These calculated values have been blurred a little, so none is exact.

Evaluating the transition level (1-/3-) above E_v for an Al substitutional on Hf next to a Si substitutional on Hf (Al_Hf–Si_Hf) in monoclinic HfO₂ (remark: some electrons of Al_Hf–Si_Hf(-3) may be the host's own) with approximate PBE0 gives about 5.90 eV.
[approximate HSE] The double acceptor level (1-/2-) above E_v for a Na substitutional on Ca next to a vacancy on the F sublattice (Na_Ca–V_F) in CaF₂ (#225) is 9.1 eV.
With approximate HSE, the donor level (1+/0) above E_v for a Si substitutional on B next to a Si substitutional on B (Si_B–Si_B) in hexagonal BN is about 2.41 eV.
Within the approximate PBE0 approximation, the transition level (1+/1-) above E_v for a Zn substitutional on Ga next to a vacancy on the O sublattice (Zn_Ga–V_O) in β-Ga₂O₃ takes the value about 3.41 eV.
In the approximate HSE description of a Mg substitutional on Si (Mg_Si) in α-quartz SiO₂ (remark: the host may rearrange around Mg_Si(0)), the acceptor level (0/1-) above E_v is 1.87 eV.
